Estimates for ideal, clean interfaces

ML-estimated r2SCAN+rVV10 predicts that an orthorhombic V6Si5(110)/cubic TiW(100) [bcc (100)] stack has a W_sep of 4.53 J m-2.
ML-estimated r2SCAN+rVV10 gives a monoclinic Al2O3(100)/γ-AgI(100) stack a W_sep of 0.25 J m-2.
ML-estimated r2SCAN+rVV10 predicts that an orthorhombic CuTe(001)/monoclinic HgCdO2(100) stack (remark: this method failed a lab check: work of separation) has a W_sep of 0.4 J m-2.
ML-estimated r2SCAN+rVV10 gives a hexagonal WN(10-10)/orthorhombic GaO2H(100) stack (remark: this method failed a lab check: work of separation) a W_sep of 1.21 J m-2.
ML-estimated r2SCAN+rVV10 gives a fcc Cu(100)/fcc Rh(100) stack a W_sep of 3.98 J m-2.
ML-estimated r2SCAN+rVV10 gives the Sr-terminated SrZrO3(101)/Y(0001) interface (remark: this method failed a lab check: a work of adhesion's change between two substrates) a W_sep of 1.42 J m-2.
ML-estimated r2SCAN+rVV10 gives a cubic CoSi2(111)/cubic BaF2(111) stack (remark: this method failed a lab check: work of separation) a W_sep of 0.66 J m-2.
ML-estimated r2SCAN+rVV10 gives a hexagonal WB2(0001)/cubic Nb3Pt(110) stack a W_sep of 5.18 J m-2.
ML-estimated r2SCAN+rVV10 gives a cubic V3Sb(110)/monoclinic CuAl(001) stack a W_sep of 4.23 J m-2.
ML-estimated r2SCAN+rVV10 predicts that a cubic ZnAl2O4(110)/tetragonal AlInAs2(100) [zincblende (110)] stack has a W_sep of 1.68 J m-2.
ML-estimated r2SCAN+rVV10 predicts that Mo(110) on TiSi2(111) (C54 structure) (remark: this method has passed no lab check, and failed one on pairs that react) has a W_sep of 3.84 J m-2.
ML-estimated r2SCAN+rVV10 gives a cubic VN(100)/cubic DyH2(110) stack a W_sep of 1.72 J m-2.
ML-estimated r2SCAN+rVV10 predicts that a cubic YPt3(110)/rock-salt LiH(100) stack (remark: this method failed a lab check: work of separation) has a W_sep of 2.49 J m-2.
ML-estimated r2SCAN+rVV10 predicts that a tetragonal HfH2(112)/tetragonal ZnF2(100) stack (remark: this method failed a lab check: work of separation) has a W_sep of 1.86 J m-2.
ML-estimated r2SCAN+rVV10 predicts that a hexagonal Cr2AlC(10-10)/fcc Co(110) stack has a W_sep of 2.68 J m-2.
ML-estimated r2SCAN+rVV10 predicts that a cubic ZrIr3(111)/hexagonal Co(10-10) stack has a W_sep of 4.5 J m-2.